## Pn-3m SiC2N4(110) on R-3m KErS2(10-14)
ML-r²SCAN+rVV10 results
shortest distance across: 2.1 Å

## YFe4Zn3 (P4/mmm)
ML-r2SCAN meta-GGA results
interband ε2 (0.5 eV): 74

## LaGaOS2 (Pbcm)
ML-DD-r²SCANH with spin-orbit coupling results
excess of the least direct gap over the band gap by DD-r2SCANH: 0.02 eV

## Sr2AgPd (Pmc2_1)
ML-r2SCAN meta-GGA results
cohesive energy with spin-orbit coupling: 3.1 eV/atom

## Na(110) [Im-3m]/Dy(10-10) [P6_3/mmc] interface
ML-r²SCAN+rVV10 results
contact potential: -0.5 eV

## Hf6CoSi2 (P-62m)
ML-r2SCAN meta-GGA results
magnetic moment: 0.00 μB per atom

## amorphous silicon-nitrogen-hydrogen (40 at.% Si, 50 at.% N and 10 at.% H, mass density 3.044 g cm⁻³)
ML-r²SCAN+rVV10 results
remark: a learned potential made the glass; the potential biases the coordination
mean coordination: 4

## LaRhPtGa2 (P4/nmm)
ML-r2SCAN meta-GGA results
highest plasma frequency: 4.4 eV

## K5AgI4 (I4/mmm)
ML-r²SCAN + spin-orbit coupling results
r2SCAN gap with the coupling: 1.9 eV

## MgCuTe2Se4 (I-42m)
ML-r²SCAN+rVV10 results
density: 5.3 g/cm³

## C8H2Co2Zn6 (R3m)
ML-r²SCAN+rVV10 shifted to the HSE06 gap results
Abbe number: 9

## ZrMo2O8 (C2/m)
ML-r²SCAN+rVV10 and r²SCAN results
electron polaron binding: 196 meV